Estimates for ideal, clean interfaces

Crystal & Functional & Remark & Work of separation [J/m²] \\
\hline
P63/mmc Co(0001) on Fm-3m GeTe(100) & ML-predicted r²SCAN+rVV10 & this method failed a lab check: work of separation & 2.19 \\
AgScO$_2$(01$\bar{1}$2) with a Zr$_2$Ni(101) overlayer & ML-predicted r²SCAN+rVV10 & this method failed a lab check: work of separation & 2.48 \\
P6/mmm BaAg5(10-10) on R-3m Bi2Te3(0001) & ML-predicted r²SCAN+rVV10 & this method failed a lab check: work of separation & 0.92 \\
MgO(100) with a CrO$_2$(100) overlayer & ML-predicted r²SCAN+rVV10 & this method failed a lab check: work of separation & 1.16 \\
Cmcm YGe(001) on Cmcm AgCuS(100) & ML-predicted r²SCAN+rVV10 & this method failed a lab check: work of separation & 1.75 \\
InGaP$_2$(100) [zincblende (110)] with a Ca$_2$SnO$_4$(010) overlayer & ML-predicted r²SCAN+rVV10 & - & 1.67 \\
YZn(110) with a Ti$_2$AlN(0001) overlayer & ML-predicted r²SCAN+rVV10 & - & 3.25 \\
R-3m B6P(10-11) on Fm-3m PbF2(110) & ML-predicted r²SCAN+rVV10 & - & 1.23 \\
IrSi(010) with a Sb(0001) overlayer & ML-predicted r²SCAN+rVV10 & - & 1.3 \\
Rh$_2$P(110) with a Ni$_3$S$_2$(10$\bar{1}$1) overlayer & ML-predicted r²SCAN+rVV10 & - & 1.83 \\
ZnCl$_2$(010) with a WB(001) overlayer & ML-predicted r²SCAN+rVV10 & this method failed a lab check: work of separation & 0.88 \\
HfGeO$_4$(001) with a Mo$_5$Si$_3$(100) overlayer & ML-predicted r²SCAN+rVV10 & this method failed a lab check: work of separation & 1.58 \\